Calculated results with some random noise added

According to approximate HSE06, a complex of a missing Mg atom and a vacant Mg site in MgO in Fm-3m (remark: v_Mg–v_Mg(-4) may not be converged) has a binding energy (attraction positive) for v_Mg(-2) + v_Mg(-2) → v_Mg–v_Mg(-4) of -2.25 eV. According to approximate HSE06, the V_Ga-V_Sb complex in zinc-blende GaSb has a transition level above valence band (0/-2) of 0.39 eV. At the approximate HSE06 level, a complex of Nb replacing a Hf atom and an Y_Hf substitution in monoclinic HfO2 shows a binding energy (positive if they attract) (Nb_Hf(+1) + Y_Hf(0) → Nb_Hf–Y_Hf(+1)) of 0.21 eV. According to approximate r2SCAN, the +2 state of Mn on interstitial sites in SiC in P63mc (4H, unpaired electrons: 5) has a diffusion barrier (within the (0 0 1) plane) of 1.67 eV. According to approximate HSE06, the Ga_Si-Mn_i pair in silicon has a binding energy (positive if they attract) (between neutral defects) of 1.74 eV. At the approximate HSE06 level, Ti migration by the vacancy mechanism in GaAs in F-43m (zinc-blende, on Ga's site, paired with a vacancy of Ga, charge -2) shows a migration barrier (in all three dimensions) of 2.16 eV. At the approximate HSE06 level, Hf on interstitial sites, q = +2 in In0.5Ga0.5As, with In and Ga in alternate (001) planes (the real alloy is mostly random) shows a diffusion barrier (within the (0 0 1) plane) of 1.04 eV. At the approximate HSE06 level, germanium on the lanthanum site next to substitutional yttrium on the lanthanum sublattice in hexagonal La2O3 (remark: Ge_La–Y_La(-1) has rearranged away from the named sites; the host may rearrange around Ge_La–Y_La(-1)) shows a E_C − ε(+1/-1) of 1.69 eV. At the approximate HSE06 level, Al on B's site next to Be on B's site in bulk hexagonal BN shows a binding energy with pair and constituents neutral of 0 eV. At the approximate r2SCAN level, the interstitial Cr atom, q = +1 in SiGe (ordered zinc-blende, unpaired electrons: 5) shows a rate-limiting migration barrier (in all three dimensions) of 0.34 eV. According to approximate HSE06, Sr on the La sublattice adjacent to a single O vacancy in rhombohedral LaAlO3 has a binding energy (positive if they attract) (Fermi level at mid-gap) of 0.64 eV. At the approximate HSE06 level, the nearest-neighbour pair of an empty O lattice site and substitutional Ga on the Al site in theta-Al2O3 shows a binding energy with the Fermi level at the conduction band's bottom of 1.45 eV. At the approximate HSE06 level, the C_O-Cl_O complex in monoclinic ZrO2 in P21/c (remark: a level of C_O–Cl_O may be missing) shows a binding energy (positive if they attract) (C_O(+3) + Cl_O(+1) → C_O–Cl_O(+4)) of -0.04 eV. At the approximate r2SCAN level, Be-site Li with an adjacent Be vacancy in charge state -3 in wurtzite BeO (remark: The guest and the vacancy have formal charges of one sign, so they may repel, and be kept together only by the definition) shows a rate-limiting migration barrier (within the (0 0 1) plane) of 1.48 eV. According to approximate HSE06, the Mg_In-N_O pair in bixbyite In2O3 (remark: the host may rearrange around Mg_In–N_O(+4)) has a transition level above valence band (+4/+2) of 0.98 eV. According to approximate HSE06, interstitial molybdenum diffusion in SrTiO3 in I4/mcm (tetragonal, charge +6) (remark: In r2SCAN a form with the displaced host atom further from the guest, or the host further rearranged, lies up to 0.1 eV below the lowest compact form) has a migration barrier (in all three dimensions) of 3.01 eV. At the approximate HSE06 level, a single Ca atom replacing Ga in the first coordination shell of Ge on the Ga sublattice in β-Ga2O3 in C2/m shows a binding energy of the pair in charge state 0 of 0.46 eV. According to approximate HSE06, an In_Ga substitution beside a C_N substitution in wurtzite GaN (remark: C_N–In_Ga(+5) may not be converged; the host may rearrange around C_N(+3)) has an energy gain upon C_N(+3) + In_Ga(0) + 2 h⁺ → C_N–In_Ga(+5) of 1.48 eV. According to approximate HSE06, a vacancy left by a missing Ti atom directly beside F on the O sublattice in rutile TiO2 in P42/mnm (remark: sensitive to the host's soft mode; F_O–v_Ti(+2) can rearrange into a lower defect; the host may rearrange around F_O–v_Ti(+2); a lower state of F_O–v_Ti(+2) may be missing; the host may rearrange around F_O–v_Ti(+1); F_O–v_Ti can rearrange into a lower defect) has an energy of the +2/+1 transition above the valence band top of 0.23 eV. According to approximate r2SCAN, S(O) diffusing via V(O) in charge state 0 in Y2O3 in Ia-3 (bixbyite) (remark: At the highest saddle the closed shell isn't the lowest electronic state) has an energy barrier for diffusion (excluding formation) (in all three dimensions) of 2.58 eV. At the approximate r2SCAN level, diffusing Ga interstitials with charge +3 in AlN in P63mc (wurtzite) shows a migration barrier (within the (0 0 1) plane) of 1.59 eV. At the approximate HSE06 level, a single Y atom replacing Zr directly beside a single O vacancy in HfZrO4 in Pc (an ordered alloy) (remark: the host may rearrange around Y_Zr(+1)) shows a binding energy with the Fermi level at the host's own trapped hole's level of 0.23 eV. According to approximate r2SCAN, Cu on interstitial sites in the +1 charge state in α-quartz SiO2 has a kinetic barrier to long-range diffusion (along [0 0 1]) of 0.17 eV. At the approximate r2SCAN level, Be interstitial with charge +2 in WS2 in P63/mmc (bulk 2H) shows a diffusion barrier (within the (0 0 1) plane) of 0.82 eV.